Surrogate-model predictions for known or invented materials:

With ML-r2SCAN meta-GGA, we obtain for Ca2PdPt4Sn3 in P-4m2 a CIELAB lightness L* of 79.0.

With ML-r2SCAN meta-GGA, we obtain for LaZnGaGe2 in I-4m2 a CIELAB lightness L* of 80.7.

With ML-r2SCAN meta-GGA, we obtain for MgInGa5 in P4/mmm a CIELAB lightness L* of 94.1.

Calculations on Mn<sub>3</sub>VGa<sub>2</sub> in Cmmm, orthorhombic with ML-r2SCAN meta-GGA yield a CIELAB lightness L* of 77.2.

With ML-r2SCAN meta-GGA, we obtain for PdNi<sub>3</sub>Ge<sub>2</sub> in Pmc2<sub>1</sub>, orthorhombic a CIELAB lightness L* of 77.6.

With ML-r2SCAN meta-GGA, we obtain for YScAgAu in P4mm a CIELAB lightness L* of 69.1.

With ML-r2SCAN meta-GGA, we obtain for La<sub>4</sub>Zn<sub>3</sub>Si<sub>5</sub> in P-42c, tetragonal a CIELAB lightness L* of 76.2.

With ML-r2SCAN meta-GGA, we obtain for Y<sub>2</sub>RuAs<sub>2</sub> in P6<sub>3</sub>mc, hexagonal a CIELAB lightness L* of 71.2.